A fitted model's guesses for real and hypothetical materials (not first-principles results):

According to ML-r2SCAN with HSE06 band edges, the point defect V_S in MgHgS2 (#8) (in the growth regime where the defect forms most readily) (remark: further charges may be stable) has a midgap formation energy of 1.41 eV.
According to an ML model of a dielectric-dependent hybrid + SOC, NaTaO3/SrGeO3 on La0.5Y0.5Al0.5Sc0.5O3(001) (remark: this method failed a lab check) has a VBO (first layer relative to the second layer) of -0.46 eV.
At the ML-r2SCAN+rVV10 level, SnGa2As3 (C2/m) (remark: without LO-TO splitting) shows a highest optical phonon frequency at Γ of 268 cm⁻¹.
According to ML-r²SCAN, NaZr11Te3O14 (#38) has a shear modulus G of 50 GPa.
At the ML-r²SCAN level, LaAsOSe2 (#129) shows an electronic contribution to the dielectric constant from r2SCAN of 21.4.
According to ML-HSE06, Sr2YGaS5 (#2) has an estimated band gap Eg of 3.14 eV.
At the ML-HSE06, on the structure from r2SCAN level, Rb2PbNb2O7 (#44) shows an ion-clamped dielectric constant from the HSE06 hybrid functional of 4.39.
At the ML-r²SCAN level, Ga and Ca on each other's sites in Ca2CoGa6 (P-3m1) (charge: 0) shows an antisite pair formation energy (nearby sites) of 1.93 eV.
At the ML-r2SCAN with HSE06's shift level, amorphous Y81Zr19 oxynitride with 50% N (remark: a learned potential made the glass; this method failed a lab check) shows an estimated E_Tauc of 3.00 eV.
At the ML-r2SCAN with HSE06 band edges level, the point defect As_Si in ZnCdSi2P4 (#82) (remark: further charges may be stable) shows a transition level ε(+/0) measured from the VBM of 1.59 eV.
According to ML-r²SCAN, CaPt2GaGe (#10) has a formation enthalpy of -0.87 eV per atom.
At the ML-r2SCAN+rVV10 with HSE06 band edges level, an Y5Si3(10-10)/CaO(100) stack (remark: this method failed a lab check) shows an n-type Schottky barrier of 1.20 eV.
At the ML-r2SCAN with HSE06's shift level, W0.46P0.29Si0.25O2.414N0.127 glass (remark: a learned potential made the glass; this method failed a lab check) shows an estimated E_Tauc of 4.00 eV.
At the ML model of the study of adsorption in HSE06+D4 (starting from r2SCAN's structures) level, the (10-10) surface of Mg15Mn (P-6m2) shows a sulfur adsorption energy E_ads at the HSE06-D4 level of -2.20 eV.
According to ML-r²SCAN, crystalline TaZrC2 on amorphous SiO2 (remark: a learned potential made the glass; this method failed a lab check) has an effective work function of 3.81 eV.
According to an ML model of a dielectric-dependent hybrid + SOC, β-Al0.5In0.5GaO3/β-Al0.25In0.5Ga1.25O3, (001) orientation, at the in-plane lattice constant of β-Al0.5In0.25Ga1.25O3 (remark: this method failed a lab check) has a VBO (first layer relative to the second layer) of 0.04 eV.
According to ML-r2SCAN+U, MgFe2PtO6 (#146) (remark: without LO-TO splitting) has a highest optical phonon frequency at Γ of 663 cm⁻¹.
According to ML-r2SCAN+rVV10, the (100) surface of BaAu2GeSe3S (C2) has a surface energy per unit area of 0.37 J m-2.
According to ML-r2SCAN+rVV10, amorphous Ta49Sb37W14 oxide (remark: a learned potential made the glass) has a formation energy per atom (E_form) of -2.37 eV per atom.
At the ML-HSE06 + SOC level, In0.875Al0.125As0.125P0.875/ZnTe, (001) orientation, at the in-plane lattice constant of InAs (remark: this method failed a lab check) shows a CBO (second layer relative to the first layer) of 1.03 eV.
At the ML-r2SCAN+rVV10 level, Ag2BaGeS4(001) on rhombohedral LaAlO3(11-20) (remark: this method failed a lab check) shows a work of separation per unit area of 0.71 J m-2.
According to ML-r²SCAN, α-divanadium carbide(1 1 1) surface has a surface energy per unit area of 3.15 J m-2.
According to ML-r²SCAN, LuGa2As3(01-12) surface (#164) has a r²SCAN adsorption energy of H of 0.05 eV.
According to ML-r2SCAN with HSE06's shift, Ge23As60Se17 glass (remark: a learned potential made the glass; this method failed a lab check) has an estimated E_Tauc of 0.77 eV.
At the ML-r²SCAN level, Y4AsO3(01-18) surface (#166) shows a r²SCAN adsorption energy of H of -0.93 eV.
At the ML-r2SCAN+rVV10 level, Ge24Te31Se45 glass (remark: a learned potential made the glass) shows a Young's modulus (Y) of 16.2 GPa.
At the ML-r2SCAN+rVV10 with HSE06 band edges level, TeO3(0001) with a ZnGa2S4(100) overlayer shows a VBO (film relative to the substrate) of 2.14 eV.
According to ML-r2SCAN+rVV10 with HSE06 band edges, S vacancy in InS (Pnnm) (remark: further charges may be stable) has a transition level ε(+/0) measured from the VBM of 1.10 eV.
At the ML-r²SCAN level, IrSi3P2 (#1) shows a formation enthalpy of -0.43 eV per atom.
At the ML-r²SCAN level, Hf2IrSi3 (Cm) shows an estimated band gap Eg of 0.00 eV.
At the ML-r²SCAN level, Hf12Co3Ge4 (#11) shows an estimated band gap Eg of 0.00 eV.
According to an ML model of a dielectric-dependent hybrid + SOC, KNbO3/SrHf0.75Ti0.25O3, (001) orientation, at the in-plane lattice constant of PbZr0.25Ti0.75O3 (remark: this method failed a lab check) has a VBO (first layer relative to the second layer) of 0.30 eV.